Estimates, from a fitted model

# ML-estimated rigidity modulus [GPa]; ML-estimated Debye temperature [kelvin]; ML-estimated thermal conductivity [W/(m K)]
Hf2P2O9 71, 500, 7.5
Ti3Si0.34Ge0.66C2 133, 730, 32.8
Zn4SnSb2O11 64, 450, 3.22
Ca3Sn2H6S10 14.9, 270, 1.46
Mg3Ag16Sn2Te3Se12 13.8, 160, 0.234
CaSe2FeO6 26.8, 340, 2.48
Mo5SiV2 122, 490, 28.5
MnCr2C 128, 600, 9.0
Ti3Si0.42Ge0.58C2 133, 730, 31.7
LaPt2Al9 59, 380, 22.7
AgC2Cl3 5.4, 160, 0.83
Zn2IrH2O5 36.5, 350, 3.67
SbRu4 92, 320, 14.8
Sr3Nb2NiO9 77, 470, 2.32
Mg0.48Ca0.52P2F12 10.6, 280, 1.44
As6Si5 28.0, 300, 11.6
Ni0.9Li0.1 78, 450, 94
CaCo0.5Si1.5 49.9, 440, 15.0
Mn0.5Ag0.5V 51, 320, 12.1
Ba3Si2 15.4, 180, 0.89
Sc0.4Zr0.4F3.6 29.3, 390, 3.18
Si2Sb2O 17.2, 220, 4.62
TmSi3Ni 78, 430, 24.4
Pd2.95Mn0.05Si [No. 194] 58, 310, 15.5
DyHo1.1Mn0.9 24.1, 180, 1.44
TaGa2 75, 330, 13.6
LiScF4 37.1, 490, 5.3
KCdH3 15.5, 280, 2.22
Rb2Al0.06Ge0.94Se3 7.5, 150, 0.62
AlAs0.1Sb0.9 [No. 216] 31.9, 300, 20.0
AlMoC 116, 560, 19.7
RbGeF3 [No. 221] 10.2, 200, 1.33